Machine-learning estimates, not calculations

| Formula | Method | Remark | Result |
|---|---|---|---|
| rhombohedral Th3N4(0001) on top of trigonal MgBe2N2(0001) | ML-estimated r2SCAN+rVV10 | - | separation work 0.83 J m⁻² |
| Pm-3m Ti3InN(110) on Pm-3m VRh3(110) | ML-estimated r2SCAN+rVV10 | - | separation work 5.5 J m⁻² |
| β-Co(100) on top of monoclinic NbTe2(10-1) | ML-estimated r2SCAN+rVV10 | - | separation work 1.51 J m⁻² |
| Mg(0001) on NaF(001) (rock salt structure) | ML-estimated r2SCAN+rVV10 | this method failed a lab check: a work of adhesion's change between two substrates | ideal work of separation (W_sep) 0.25 J m⁻² |
| monoclinic Sr2Ru3O10(100) on top of cubic ZrRh3(110) | ML-estimated r2SCAN+rVV10 | - | separation work 3.45 J m⁻² |
| rhombohedral CaCN2(11-20) on top of hexagonal MoTe2(0001) | ML-estimated r2SCAN+rVV10 | - | separation work 0.35 J m⁻² |
| hexagonal ZnO(10-10) on top of monoclinic ScTaO4(010) | ML-estimated r2SCAN+rVV10 | - | separation work 1.86 J m⁻² |
| rutile-type IrO2(100) on top of orthorhombic CrB(010) | ML-estimated r2SCAN+rVV10 | - | separation work 4.25 J m⁻² |
| cubic TiW(110) [bcc (110)] on top of half-Heusler ThNiSn(110) | ML-estimated r2SCAN+rVV10 | this method failed a lab check: work of separation | separation work 3.5 J m⁻² |
| TiSi2(010) [Fddd] on top of cubic MgPd(110) | ML-estimated r2SCAN+rVV10 | - | separation work 2.42 J m⁻² |
| cubic LaB6(111) on top of B2 TmTl(110) | ML-estimated r2SCAN+rVV10 | - | separation work 1.91 J m⁻² |
| cubic Cs2TeCl6(110) on top of tetragonal ZnGeP2(110) | ML-estimated r2SCAN+rVV10 | - | separation work 0.37 J m⁻² |